Rough figures, taken from calculations and perturbed at random

SiC in P63mc, Ga migration by the interstitial mechanism, 4H, charge +3 by approximate r2SCAN => migration energy (within the (0 0 1) plane) 1.29 eV